Predictions of a model fitted to DFT for known or invented materials (not first-principles results):

ML-r2SCAN run on SiO₂–Al₂O₃–Y₂O₃ glass (74.2 mol% SiO₂, 17.6 mol% Al₂O₃, 8.2 mol% Y₂O₃) (remark: a learned potential made the glass) finished: ΔEf = -3.08 eV/atom
ML-r2SCAN run on tetragonal Rh₂MnHf in P4/mmm finished: ΔHf = -0.83 eV/atom
ML-r2SCAN+rVV10 run on C5H7Dy3N2O in P21/c finished: effective hole mass = 2.09 m_0
ML-r2SCAN run on (Ga,Sn)Ox-inserted amorphous SiO₂/HfO₂ at a cation dose of 3.6×10¹⁴ cm⁻² (50% Ga, 50% Sn) (remark: a learned potential made the glass; this method failed a lab check; the HfO2 is largely crystalline) finished: shift in threshold voltage = 0.045 V